These calculated values have been blurred a little, so none is exact

An arsenic atom occupying a carbon site paired with arsenic in place of one carbon atom in C [Fd-3m] was studied in approximate HSE06 (remark: As_C–As_C(-1) has rearranged away from the named sites; the host may rearrange around As_C–As_C(-1); As_C–As_C(-1) may not be converged), where its binding energy (positive if they attract) (As_C(0) + As_C(0) + e⁻ → As_C–As_C(-1)) equals 2.15 eV.
The Bi-on-Si substitution next to one Pt atom in place of a host Si atom in silicon was studied in approximate HSE06, where its binding energy with the Fermi level at the valence band's top equals -0.18 eV.
Cl on Te's site next to Cl on Te's site in ZnTe [F-43m] was studied in approximate HSE06 (remark: the host may rearrange around Cl_Te–Cl_Te(-2); the host may rearrange around Cl_Te(-1)), where its binding energy (positive if they attract) (Cl_Te(-1) + Cl_Te(-1) → Cl_Te–Cl_Te(-2)) equals 0.24 eV.
Within approximate HSE06, the Ag_Zn-V_Zn pair in zinc-blende ZnS (remark: the host may rearrange around Ag_Zn–v_Zn(0); Ag_Zn–v_Zn can rearrange into a lower defect) is found to have a thermodynamic charge transition level (0/-1) from the valence band of 0.42 eV.
Within approximate HSE06, H_int with charge +1 in SiC [F-43m] (3C) is found to have a long-range migration barrier (in all three dimensions) of 0.6 eV.
Within approximate HSE06, a vacancy on the O sublattice paired with interstitial H at nearest-neighbour distance in rutile GeO2 [P42/mnm] (remark: the atom fills the vacancy) is found to have a position of the +3/+1 level above the VBM of 2.42 eV.
Within approximate HSE06, the Mg_Zn-V_Ga pair in InGaZnO4 [P2/m] (an ordered alloy) (remark: the host may rearrange around Mg_Zn–v_Ga(0); the host may rearrange around v_Ga(0); v_Ga can rearrange into a lower defect) is found to have a binding energy with the Fermi level at the valence band's top of 0.26 eV.
Within approximate HSE06, substitutional Hf on the Ga site directly beside a vacant O site in beta-Ga2O3 [C2/m] is found to have a binding energy (positive if they attract) (between neutral defects) of -0.63 eV.
The H_i-O_i complex in bixbyite In2O3 was studied in approximate HSE06, where its ε(+1/-1) − E_V equals 1.82 eV.
The V_As defect and the Si-on-Al substitution side by side in zinc-blende AlAs was studied in approximate HSE06 (remark: Si_Al–v_As can rearrange into a lower defect), where its energy gain upon Si_Al(+1) + v_As(-1) → Si_Al–v_As(0) equals 0.3 eV.
Within approximate HSE06, an extra H atom between lattice sites as a nearest neighbour of C on the O sublattice in α-Al2O3 [R-3c] is found to have a transition level above valence band (0/-1) of 3.47 eV.
Within approximate r2SCAN, interstitial Ti atoms in charge state +2 in monoclinic HfO2 (remark: If the spin changes on the way, to 2 unpaired electrons, the barrier in r2SCAN could be as low as 2.66 eV; If the spin changes on the way, to 2 unpaired electrons, the barrier in HSE06 could be as low as 2.61 eV) is found to have a migration barrier (along [1 0 1]) of 3.06 eV.
Migration of interstitial Mo in Sc2O3 [Ia-3] (bixbyite, charge +2, unpaired electrons: 2) was studied in approximate r2SCAN, where its diffusion barrier (in all three dimensions) equals 3 eV.
The nearest-neighbour pair of Hf on the Y sublattice and Al occupying one Y site in cubic Y2O3 was studied in approximate HSE06, where its transition level for +2/+1 relative to the VBM equals 0.57 eV.
Within approximate HSE06, a vacant N site in β-Si3N4 [P63/m] is found to have a transition level below conduction band (+1/0) of 2.73 eV.
Within approximate HSE06, a complex of a single Se atom replacing S and an empty Mo lattice site at nearest-neighbour separation in bulk 2H-MoS2 is found to have a binding energy (attraction positive) for Se_S(0) + v_Mo(-2) → Se_S–v_Mo(-2) of 0.11 eV.